A fitted model's guesses for known or invented materials.

triclinic ScSeS (space group P-1, triclinic) by ML-r2SCAN (remark: without LO-TO splitting) => highest phonon wavenumber at q = 0 (without LO–TO splitting) 325 cm-1
orthorhombic AlSr3P3 (space group Cmce, orthorhombic), As substituting for P (As_{P}), Δμ at the growth limit of lowest defect ΔH_f by ML-r²SCAN+rVV10 with HSE06 band edges (remark: further charges may be stable) => formation energy with the Fermi level at midgap 0.15 eV